Values estimated by a neural network for possibly hypothetical materials (not calculations):

crystal & symmetry & method & result \\
\hline
IrLaMgSi$_2$(116) surface & #119 & ML-DFT (PBEsol) & work function 3.68 eV \\
amorphous Mg–Al–Ti–O (25.2 at.% Mg, 15 at.% Al, 4 at.% Ti and 55.8 at.% O) & - & an ML model of a learned potential & density (d) 3.05 g/cm3 \\